Estimated by a model fitted to DFT

formula & symmetry & case & functional & result \\
\hline
rhombohedral LaAlO3 & R-3c & Sn-on-La substitution next to C on the Al sublattice & ML-predicted HSE06 & binding energy (positive if they attract) (C_Al(+1) + Sn_La(-1) → C_Al–Sn_La(0)) 1.01 eV \\
zinc-blende InP & F-43m & substitutional Ba on the In site next to a single Si atom replacing In & ML-predicted HSE06 & binding energy (positive if they attract) (Ba_In(+1) + Si_In(+1) → Ba_In–Si_In(+2)) 0.31 eV \\
zinc-blende GaSb & - & nearest-neighbor pair of a vacant Sb site and Cl on the Sb site & estimated HSE06 & binding energy (positive if they attract) (Fermi level at mid-gap) 0.93 eV \\
monoclinic HfO2 & - & complex of an extra, interstitial N atom and an extra, interstitial N atom & ML-HSE06 & binding energy at E_F = the conduction band's bottom -1.05 eV \\